Estimated by a model fitted to DFT

Formula & Method & Remark & Work of separation (WoS) [J m⁻²] \\
\hline
film of fcc Al (111) on tetragonal Sr$_4$As$_2$O (001) & ML-estimated r2SCAN+rVV10 & this method failed a lab check: work of separation & 1 \\
Pmmn RuB2(100) on Fd-3m ScNi2(111) & ML-estimated r2SCAN+rVV10 & - & 4.5 \\
film of bcc Na (110) on tetragonal Ni$_3$P (100) & ML-estimated r2SCAN+rVV10 & - & 1.6 \\
film of tetragonal SrNb$_4$O$_6$ (001) on tetragonal AlInP$_2$ (001) [zincblende (100)] & ML-estimated r2SCAN+rVV10 & this method failed a lab check: work of separation & 1.3 \\